Machine-learning estimates for possibly hypothetical materials (not first-principles results):

formula	symmetry	method	CB spin-splitting coefficient α [eV Å]
C$_7$H$_{12}$AgClOs$_2$O$_7$S	P$\bar{1}$, #2	ML-r2SCAN + SOC	0.000
YZrAsO$_6$	P$\bar{3}$1c, #163	ML-r2SCAN + SOC	0.000
BiInTeS$_2$	P2$_1$/m, #11	ML-r2SCAN + SOC	0.000
RbNbCl$_6$	C2/c, #15	ML-r2SCAN + SOC	0.000
Na$_3$In(PO$_4$)$_2$	C2/m, #12	ML-r2SCAN + SOC	0.000
K$_6$Rb$_3$In$_3$FeI$_2$Br$_{12}$	P$\bar{1}$, #2	ML-r2SCAN + SOC	0.000
BaScAuSe$_3$	Cmcm, #63	ML-r2SCAN + SOC	0.000
Na$_2$SnTeS$_2$	Cmc2$_1$, #36	ML-r2SCAN + SOC	0.260
Mg$_9$In$_2$Ga$_3$N$_{11}$	P$\bar{1}$, #2	ML-r2SCAN + SOC	0.000
LiHgOBr	Pmma, #51	ML-r2SCAN + SOC	0.000
Sr$_2$HfS$_8$O$_{28}$	P2$_1$/c, #14	ML-r2SCAN + SOC	0.000
CsSnBrF$_2$	P2$_1$/m, #11	ML-r2SCAN + SOC	0.000
Rb2Zn3(SO3)4	Pm	ML-r2SCAN + SOC	0.065
TlAgBa$_2$Br$_6$	R3, #146	ML-r2SCAN + SOC	0.087
C$_{32}$F$_{26}$O$_2$	P$\bar{1}$, #2	ML-r2SCAN + SOC	0.000
Cs$_3$Ac$_3$Hf$_2$ZrS$_{12}$	P2$_1$/m, #11	ML-r2SCAN + SOC	0.000